Surrogate-model predictions

With surrogate HSE06, we obtain for the Ga_Al-Fe_i associate in rhombohedral perovskite lanthanum aluminium oxide (remark: shallow levels aren't counted) an ε(2+/1+) − E_v of 2.21 eV.